About these data: all values are estimated by a machine-learned model of the named method and are neither calculated nor measured. Some random noise has been added.

For the pairing energy (positive = bound) for neutral pair from neutral constituents of Sb on Si's site next to Ta on Si's site in diamond cubic Si (Fd-3m), estimated HSE yields about 0.9 eV.
If you need the binding energy (positive if they attract) (between neutral defects) for a nearest-neighbor Mn_{B}–W_{i} pair in hexagonal boron nitride, estimated HSE gives about 1.52 eV.
The estimated HSE prediction for the interstitial detachment energy (cost of moving the added interstitial far from the cluster, all species neutral) of Pt at an interstitial site held at the vacancy-dopant cluster Al3V in α-germanium is 4.1 eV.
System: interstitial C next to interstitial Ni in diamond-cubic Ge (Fd-3m); functional: estimated HSE; binding energy E_b (neutral pair from neutral constituents, energy released on pairing): about 1.4 eV.
Going by estimated r²SCAN, the work of separation after relaxation for LaScO₃ (001) (orthorhombic perovskite structure) covered first with P at 1/3 monolayer coverage and then with RuAl (110) (remark: not checked against measurements) should be 0.4 J/m2.
Within estimated HSE, the binding energy (positive if they attract) (between neutral defects) for the (Mn_Si + Cr_i) complex in diamond cubic silicon (Fd-3m) comes to 2.76 eV.
For the Pt (001)-on-PtCoO₂ (11-20) (delafossite structure) interface carrying 10.4 atoms/nm² of S (remark: not checked against measurements), the estimated r²SCAN impurity-modified work of separation is about 1.4 J/m2.
